Compound & Symmetry & System & Theory & Remark & Result \\
\hline
monoclinic BP2N3O14 & P2_1/c & - & ML-r2SCANh & - & clamped-ion dielectric permittivity ε(∞) 2.37 \\
orthorhombic Ca3In5 & Cmcm & - & ML-DFT (r2SCAN) & - & plasma frequency ωp 3.07 eV \\
orthorhombic Lu2Te2S & Ibam & - & ML-r2SCAN+rVV10 & - & effective mass of holes 0.37 m₀ \\
cubic ZrPd2Ga & Fm-3m & (111) slab & ML-RPBE & - & RPBE ΔE_ads(*H) -0.26 eV \\
a-SiO2/a-HfO2 (oxide layer: 75% Na + 25% Be) & - & - & ML-DFT (r2SCAN) & a learned potential made the glass; this method failed a lab check; the HfO2 is largely crystalline & ΔVth -1.317 V \\
monoclinic Ba2Bi2O2Se3 & C2/m & (20-1) slab & ML-r2SCAN+rVV10 & - & valence band maximum below the vacuum level 5.04 eV \\
orthorhombic Fe3Si5B4Mo4 & Amm2 & (001) slab & ML-DFT (r2SCAN) & - & surface formation energy 2.04 J/m2 \\
monoclinic Na4AlTa3O12 & C2/m & neutral O vacancy, O-rich & ML-DFT (r2SCAN) & - & formation enthalpy -0.06 eV \\
monoclinic Zn2Sn2SbP3 & C2 & at 300 K & ML-r2SCAN+rVV10 & - & lattice thermal conductivity κ_pure of isotopically pure material 20.9 W/(m K) \\
trigonal CuAs2Sb2O9 & P-3m1 & - & ML-DFT (r2SCAN) & - & modulus of rigidity 20.1 GPa \\
Hg7(CN2)6(OH)F & Imm2 & - & ML-DFT (r2SCAN) & - & electronic contribution to the dielectric constant from r2SCAN 4.50 \\
Mn6Al3Si3Ni5 & I-4m2 & - & ML-DFT (PBEsol) & - & electron-phonon resistivity at 300 K 74 uOhm cm \\
Hg0.5625Cd0.4375S0.75Se0.25/magnesium selenide interface, (001) orientation, at the in-plane lattice constant of In0.875Ga0.125As & - & - & ML-HSE06 with spin–orbit coupling & this method failed a lab check & CBO (MgSe − Hg0.5625Cd0.4375S0.75Se0.25) 1.72 eV \\
orthorhombic K2LiSrBr5 & Cmc2_1 & - & ML-r2SCAN+rVV10 & - & electron effective mass m* 0.42 m₀ \\
tetragonal Hf2Sb & I4/mmm & neutral Hf vacancy, Hf-rich & ML-DFT (r2SCAN) & - & formation enthalpy 0.89 eV \\
P21/c SrNb2O6(101) on P63/m PrBr3(11-20) & - & - & ML-r2SCAN+rVV10 with HSE06 band edges & 4f levels left out & VBO (SrNb2O6 − PrBr3) -0.59 eV \\
Sc5Ti4Co6Pt5 & Pnna & (010) surface & ML-DFT (r2SCAN) & - & meta-GGA (r2SCAN) adsorption energy for *H -0.96 eV \\
Sn2Te5 & C2/m & - & ML-r2SCAN+rVV10 & - & electron effective mass m* 0.194 m₀ \\
orthorhombic Na2MgO2 & Ibam & O-on-Na antisite, in the growth that favours it most & ML-r2SCAN with HSE06 band edges & further charges may be stable & defect formation energy with EF halfway between the VBM and CBM 1.76 eV \\
monolayer WSSe (S side down) on PdTe2 & - & - & ML-r2SCAN+rVV10 & - & unrelaxed work of adhesion 0.28 J/m2 \\
amorphous TiO2–Nb2O5–SiO2–WO3 (50.3 mol% TiO2, 11.7 mol% Nb2O5, 24.6 mol% SiO2, 13.4 mol% WO3) & - & - & ML-r2SCAN+rVV10 & a learned potential made the glass & modulus of elasticity in tension 72 GPa \\
Hf2TaO2N & Amm2 & - & ML-DFT (r2SCAN) & - & modulus of rigidity 161 GPa \\
orthorhombic GaTe22Pt7 & Cmcm & - & ML-r2SCAN+D4 & - & B0 46.2 GPa \\
AlAs0.5625P0.4375/Al0.875Ga0.125As0.8125P0.1875 interface, (001) orientation, at the in-plane lattice constant of AlAs0.875P0.125 & - & - & ML-HSE06 with spin–orbit coupling & this method failed a lab check & CBO (Al0.875Ga0.125As0.8125P0.1875 − AlAs0.5625P0.4375) 0.18 eV \\